Estimates only: a machine-learned model predicted what each named method would give, and no value below is a calculation or measurement. Some random noise has been added.

Based on estimated r2SCAN, the segregation energy (negative when the best interface site is more stable than a site inside the semiconductor) for P occupying one Si site at the interface of NiSb (NiAs type) on Si(001) (remark: an idealized interface) is estimated at -0.7 eV.
We consider a pair of adjacent defects in SiGe, ordered as zinc blende (the real alloy is random) comprising one Li atom in place of a host Si atom and Mg at a site normally held by Si, for which the estimated HSE06 pair binding energy (energy of the isolated neutral defects minus that of the neutral pair) is 1.44 eV.
Property: binding energy (neutral pair relative to its separate neutral parts, positive if bound); system: one Ba atom in place of a host Si atom with substitutional Ba on the Si site as its nearest neighbour in silicon; estimated HSE06 value: about 2.5 eV.
In the estimated HSE06 description of the dopant-decorated vacancy Sn2Sb2V in germanium (remark: all defects neutral), the overall binding energy is 4.2 eV.
System: N at a site normally held by As in the first coordination shell of Ag substituting for Ga in GaAs (F-43m) (remark: all defects neutral); functional: estimated HSE06; pairwise binding energy: 1.0 eV.
